## Ag3NaS2 (Fd-3m, No. 227)
ML-DFT-r2SCAN results
zero-point energy: 23.8 meV/atom

## Cd10Se6Te9Zn5 (Cc, No. 9)
ML-r²SCAN+rVV10 results
zero-point energy: 21.8 meV/atom